Compound, Space group, System, Theory, Surface formation energy [J/m²]
Hf2Sb, P6_3/mmc, (10-12) facet, ML-DFT-PBEsol, 1.46